# ML estimates for known or invented materials (not simulated directly)

KInAs4 (010) surface (space group Fdd2) / an ML model of the study of adsorption in HSE06+D4 (starting from r2SCAN's structures) / energy change on hydrogen adsorption using the HSE06 hybrid functional with Grimme's D4 dispersion 0.27 eV
TaW2ReAs (001) surface (space group P4/nmm) / an ML model of the study of adsorption in HSE06 (starting from r2SCAN+rVV10's structures) / HSE06 adsorption energy of CO -0.15 eV
Sr2CaPt9Au6 (11-20) surface (space group R3m) / ML-RPBE / RPBE adsorption energy of OOH 2.88 eV
spinel Cd2GeO4 (100) surface / an ML model of the study of adsorption in HSE06+D4 (starting from r2SCAN+rVV10's structures) / energy change on oxygen adsorption using the HSE06 hybrid functional with Grimme's D4 dispersion 3.34 eV
Hf3Bi2Te2 (112) surface (space group C2/m) / ML-RPBE / H adsorption energy (RPBE) -0.41 eV
BaCu4O4 (100) surface (space group P4/nbm) / ML-RPBE / RPBE adsorption energy of OH 0.61 eV
MgBiSb (space group P1), (100) surface / ML-r²SCAN / ΔE_S* (r2SCAN) -0.84 eV
Sc3Hf4Zr (001) surface (space group Pmm2) / ML-RPBE / RPBE adsorption energy of CH3 -0.05 eV
Co3Al (space group P4/mmm), (113) surface / an ML model of the study of adsorption in HSE06+D4 (starting from r2SCAN's structures) / ΔE_ads(CO) at the HSE06-D4 level -2.06 eV
Cu2Ge (11-21) surface (space group P-62m) / an ML model of the study of adsorption in HSE06 (starting from r2SCAN's structures) / HSE06 adsorption energy of H2O -0.25 eV
CrIr7 (110) surface (space group Fm-3m) / ML-RPBE / H adsorption energy (RPBE) -0.45 eV
Mn4Pt5 (301) surface (space group I4/mmm) / ML-RPBE / RPBE adsorption energy of OOH 3.11 eV